Fe10Ge2Sn3 [Fddd] by ML-r²SCAN => predicted VBM–CBM gap 0.0 eV
LaLuO6Te [P-1], (001) slab by ML-r2SCAN+rVV10 => ionization potential (IP) 5.6 eV
FeGaLa2O6 [P21/c] by ML-r2SCAN+U and PBEsol+U => static k value 31
TlAgS2 [R-3c] by ML-r²SCAN => bulk elastic modulus 66 GPa
C12H17NOZn [P-1] by ML-r2SCAN+rVV10 => electron effective mass m* 6 m0
Sr2SbH2 [I4/mmm] by ML-PBEsol => E_f -0.7 eV/atom
Ga2Hf3 [P4/mbm], (111) slab by ML-PBEsol => electron work function 4.2 eV
a-SiO2–Al2O3–TiO2–Sc2O3 (56.4 mol% SiO2, 21.8 mol% Al2O3, 15.4 mol% TiO2, 6.4 mol% Sc2O3) by ML-r²SCAN (remark: a learned potential made the glass) => energy of formation (E_form) -3.1 eV/atom